# Learned estimates of DFT results for known or invented materials (not calculations)

With ML-DFT-r2SCAN, we obtain for Fe2Zn4Ir3 [C2/m] a net magnetic moment μ of 0.088 Bohr magnetons per atom.

With ML-DFT-r2SCAN, we obtain for trigonal AlCrZr [P3m1] a net magnetic moment μ of 0.001 Bohr magnetons per atom.

With ML-r2SCAN+U, we obtain for Cu3NiMgO5 [P4mm] a net magnetic moment μ of 0.000 Bohr magnetons per atom.

Calculations on monoclinic Mo4O32SrTaWY9 [P2] with ML-DFT-PBEsol yield a net magnetic moment μ of 0.000 Bohr magnetons per atom.